Estimates, from a fitted model

# ML-estimated Young's modulus [GPa]; ML-estimated bulk modulus [GPa]; ML-estimated Debye temperature Θ_D [K]; ML-estimated volume per atom [Å³]
Tb4FeSi9.6Ge2.4: 164 104 430 17.83
InAlTi3N: 215 150 480 14.83
Ir2Zn18Ca5Ta21: 178 142 290 17.57
MgN: 189 106 710 11.30
Ba0.92Ni4Sb3.54Sn8.46: 104 82 260 22.7
Ti3PtC: 237 197 430 13.97
NdB6C3: 304 182 770 9.10
Al4Er5: 100 70 260 23.8